ML-r2SCAN+rVV10 with HSE06 band edges gives Fm-3m Pb(100) on P-43m Cu3TaTe4(100) (remark: this method failed a lab check) an electron barrier of 0.65 eV.
ML-r2SCAN+rVV10 with HSE06 band edges predicts that a CoSi(100) (P2_13)/Bi2Te2S(0001) (R-3m) Schottky contact (remark: this method failed a lab check) has an electron barrier of -0.73 eV.
ML-r2SCAN+rVV10 with HSE06 band edges predicts that Fm-3m Cu(110) on C2/m As2Te3(201) (remark: this method failed a lab check) has an electron barrier of 0.16 eV.
ML-r2SCAN+rVV10 with HSE06 band edges predicts that an IrSi(010) (Pnma)/CuAlTe2(110) (I-42d) Schottky contact (remark: this method failed a lab check) has an electron barrier of 1.39 eV.
ML-r2SCAN+rVV10 with HSE06 band edges gives a TiC(100) (Fm-3m)/SrSb2O6(10-11) (P-31m) Schottky contact (remark: this method failed a lab check) an electron barrier of 1.14 eV.
ML-r2SCAN+rVV10 with HSE06 band edges gives an Al(111) (Fm-3m)/InGaAs2(100) (P-4m2) [zincblende (110)] Schottky contact (remark: this method failed a lab check) an electron barrier of 0.02 eV.
ML-r2SCAN+rVV10 with HSE06 band edges predicts that a Mo2GaC(0001) (P6_3/mmc)/InGaAs2(100) (P-4m2) [zincblende (110)] Schottky contact (remark: this method failed a lab check) has an electron barrier of -0.20 eV.
ML-r2SCAN+rVV10 with HSE06 band edges gives a MoSi2(101) (I4/mmm)/BaMg2Sb2(0001) (P-3m1) Schottky contact (remark: this method failed a lab check) an electron barrier of 0.35 eV.
ML-r2SCAN+rVV10 with HSE06 band edges predicts that a Ta(110) (Im-3m)/ZnP2(001) (P4_32_12) Schottky contact (remark: this method failed a lab check) has an electron barrier of 0.84 eV.
ML-r2SCAN+rVV10 with HSE06 band edges gives a Fe(111) (Im-3m)/Sm2O2Se(01-11) (P-3m1) Schottky contact (remark: this method failed a lab check; 4f levels left out) an electron barrier of 0.91 eV.
ML-r2SCAN+rVV10 with HSE06 band edges predicts that a Mo2C(101) (Pbcn)/La2SiO5(010) (P2_1/c) Schottky contact (remark: this method failed a lab check) has an electron barrier of 2.11 eV.
ML-r2SCAN+rVV10 with HSE06 band edges predicts that a Sn(110) (I4_1/amd)/Ag2BaS2(0001) (P-3m1) Schottky contact (remark: this method failed a lab check) has an electron barrier of 0.80 eV.
ML-r2SCAN+rVV10 with HSE06 band edges gives a W5Si3(100) (I4/mcm)/SiO2(110) (I-42d) Schottky contact, lattice match 2 (remark: this method failed a lab check) an electron barrier of 3.07 eV.
ML-r2SCAN+rVV10 with HSE06 band edges predicts that a Ni(110) (Fm-3m)/LaVO4(001) (P2_1/c) Schottky contact (remark: this method failed a lab check) has an electron barrier of 0.89 eV.
ML-r2SCAN+rVV10 with HSE06 band edges predicts that C2 Ni5Ge3(100) on Pa-3 MgTe2(100) (remark: this method failed a lab check) has an electron barrier of 1.06 eV.
ML-r2SCAN+rVV10 with HSE06 band edges predicts that Fd-3m ScNi2(110) on Fm-3m SrO(100) (remark: this method failed a lab check) has an electron barrier of 0.80 eV.
ML-r2SCAN+rVV10 with HSE06 band edges gives a Zr(10-11) (P6_3/mmc)/PbSe(100) (Fm-3m) Schottky contact (remark: this method failed a lab check) an electron barrier of 0.04 eV.
ML-r2SCAN+rVV10 with HSE06 band edges gives a NiGe(001) (Pnma)/PtP2(100) (Pa-3) Schottky contact (remark: this method failed a lab check) an electron barrier of 1.06 eV.
ML-r2SCAN+rVV10 with HSE06 band edges gives a Bi4Se3(0001) (R-3m)/CuGaO2(01-12) (R-3m) Schottky contact (remark: this method failed a lab check) an electron barrier of 1.06 eV.
ML-r2SCAN+rVV10 with HSE06 band edges predicts that a RuB2(100) (Pmmn)/Bi2Te2S(0001) (R-3m) Schottky contact (remark: this method failed a lab check) has an electron barrier of -0.78 eV.
ML-r2SCAN+rVV10 with HSE06 band edges predicts that an YP(100) (Fm-3m)/YOF(0001) (R-3m) Schottky contact (remark: this method failed a lab check) has an electron barrier of 2.33 eV.
ML-r2SCAN+rVV10 with HSE06 band edges predicts that a Co2Al9(001) (P2_1/c)/Sr2Ta2O7(010) (Cmcm) Schottky contact (remark: this method failed a lab check) has an electron barrier of -0.07 eV.
ML-r2SCAN+rVV10 with HSE06 band edges gives a TiAlN2(110) (P4/mmm) [rock salt (100)]/Sr3BiN(100) (Pm-3m) Schottky contact, lattice match 2 (remark: this method failed a lab check) an electron barrier of 0.29 eV.
ML-r2SCAN+rVV10 with HSE06 band edges gives Pm-3m ScPd3(100) on Pnna GeAsSe(001) (remark: this method failed a lab check) an electron barrier of 1.15 eV.